Estimated by a model fitted to DFT

Crystal & Method & Remark & Interfacial work of separation [J m⁻²] \\
\hline
hexagonal zirconium diboride (10-11)/NaCl-type indium monotelluride (111) interface & ML-predicted r²SCAN+rVV10 & - & 1.38 \\
rhombohedral bismuth(0001)/trigonal Rb2PtC2(11-20) interface & ML-predicted r²SCAN+rVV10 & this method failed a lab check: work of separation & 0.57 \\
hexagonal cobalt(0001)/body-centered cubic molybdenum(110) interface & ML-predicted r²SCAN+rVV10 & - & 5.13 \\
inverse perovskite Ti3InN(110)/tetragonal zinc fluoride (110) interface & ML-predicted r²SCAN+rVV10 & this method failed a lab check: work of separation & 2.19 \\
Fm-3m Rh2P(110) on Pm-3m LaCd(111) & ML-predicted r²SCAN+rVV10 & - & 3.08 \\
orthorhombic calcium chloride (100)/monoclinic neodymium diselenide (10-2) interface & ML-predicted r²SCAN+rVV10 & - & 0.69 \\
rhombohedral trinickel diselenide (10-11)/tetragonal Sr3Ti2O7(001) interface & ML-predicted r²SCAN+rVV10 & this method failed a lab check: work of separation & 0.62 \\
palladium(001)–silica(101) (α-cristobalite structure) interface & ML-predicted r²SCAN+rVV10 & this method failed a lab check: a work of adhesion's change between two substrates & 0.37 \\
orthorhombic Ru4Si3(001)/cubic Ba3SnO(100) interface & ML-predicted r²SCAN+rVV10 & - & 2.24 \\
monoclinic PbTi3O7(001)/monoclinic tantalum pentoxide (110) interface & ML-predicted r²SCAN+rVV10 & - & 1.45 \\
face-centered cubic gold(100)/hexagonal tungsten diboride (10-12) interface & ML-predicted r²SCAN+rVV10 & - & 3.04 \\
orthorhombic nickel germanide (001)/cubic cobalt disilicide (110) interface & ML-predicted r²SCAN+rVV10 & - & 2.53 \\
tetragonal diplatinum silicide (101)/cubic sodium bromide (100) interface & ML-predicted r²SCAN+rVV10 & this method failed a lab check: work of separation & 0.48 \\
orthorhombic chrome carbide (100)/bct indium(101) interface & ML-predicted r²SCAN+rVV10 & - & 2.63 \\
cubic TbHg(100)/cubic zinc sulfide (100) interface & ML-predicted r²SCAN+rVV10 & this method failed a lab check: work of separation & 2.8 \\
tetragonal bismuth oxybromide (001)/tetragonal copper(I) sulfide (101) interface & ML-predicted r²SCAN+rVV10 & - & 0.32 \\
Fm-3m BaF2(110) on F-43m ScNiSb(110) & ML-predicted r²SCAN+rVV10 & - & 0.99 \\
hexagonal PtSn(10-10)/cubic copper(I) bromide (100) interface & ML-predicted r²SCAN+rVV10 & this method failed a lab check: work of separation & 0.87 \\
tetragonal CuAu(101)/orthorhombic phosphorus(010) interface & ML-predicted r²SCAN+rVV10 & this method failed a lab check: work of separation & 1.12 \\
P63mc AlN(0001)A on P-62m NaO(0001) & ML-predicted r²SCAN+rVV10 & - & 1.75 \\
CsCl-type HoMg(110)/rhombohedral barium hexafluorostannate (11-20) interface & ML-predicted r²SCAN+rVV10 & this method failed a lab check: work of separation & 3.31 \\
cubic potassium bromide (110)/orthorhombic barium zinc oxysulfide (110) interface & ML-predicted r²SCAN+rVV10 & - & 0.68 \\
face-centered cubic palladium(110)/tetragonal barium trisulfide (100) interface & ML-predicted r²SCAN+rVV10 & this method failed a lab check: work of separation & 2.1 \\
iron(110)–osmium diboride (110) (ruthenium diboride type) interface & ML-predicted r²SCAN+rVV10 & this method has passed no lab check, and failed one on pairs that react & 4.54 \\